# Learned estimates of DFT results for real and hypothetical materials

C3H5LiO4 (P21/c); ML-r2SCAN; Young modulus: 24.0 GPa
Cu4NiAl5 (P4/mmm); ML-r2SCAN; average sound speed v$_{avg}$: 3.48 km s⁻¹